Estimates, from a fitted model

# ML-estimated Poisson's ratio; ML-estimated highest phonon frequency [cm⁻¹]; ML-estimated thermal conductivity κ [W m⁻¹ K⁻¹]; ML-estimated bulk modulus K [gigapascals]
TiCa0.043C0.817N0.1 | 0.18, 726, 27.5, 229
InCl3 (indium trichloride) | 0.26, 309, 1.69, 13.4
MgI0.1Br1.9 | 0.26, 302, 1.72, 20.8
PIr6Ge6 | 0.31, 403, 8.3, 190
CaTiCo2O6 (R-3, rhombohedral) | 0.28, 740, 4.17, 169
SmPRu2N | 0.27, 648, 12.1, 166
O0.9As0.1 | 0.28, 1403, 2.81, 10.7
Cr2GaPt2Rh2 | 0.31, 270, 12.4, 212
HoCo4H8 | 0.30, 1524, 14.0, 126
Au6In5 (C2/c, monoclinic) | 0.38, 158, 41.6, 84
ZnTiPd2Sb2 | 0.33, 242, 2.81, 100
SrGd2Fe2GeO9 | 0.33, 789, 2.39, 144
HfP (hafnium monophosphide) | 0.27, 356, 22.8, 157
SmBi3 | 0.37, 113, 15.7, 53
NB2 | 0.19, 1521, 94, 148
Gd2SrB2O7 | 0.31, 1251, 2.50, 127
Re0.95Pt0.05 | 0.29, 171, 39.9, 375
OsB1.94P0.06 | 0.26, 844, 32.1, 350
H8Pd3 | 0.36, 1704, 26.5, 74
Dy2ZrMn4Sb4 | 0.25, 238, 4.40, 64
Zn0.95Cu0.05 | 0.29, 215, 78, 83
MoN2 (molybdenum dinitride) (C2/m, monoclinic) | 0.27, 994, 46.1, 269
Y0.65Ca0.35CrO3 | 0.26, 734, 3.03, 200
KTmI4 | 0.28, 161, 0.60, 12.2
Ti2BS | 0.20, 618, 31.1, 164
Ge2SiO4 | 0.23, 961, 3.30, 43.1
CeTi2 | 0.34, 250, 9.4, 60
Er7I12NO2 | 0.27, 443, 0.90, 27.3
Al3Te | 0.29, 362, 28.7, 50
K9NO3 | 0.29, 353, 1.41, 24.0
Y(CuS)3 | 0.31, 330, 1.33, 78
Ti0.98Hf0.02C0.98 | 0.18, 592, 41.2, 242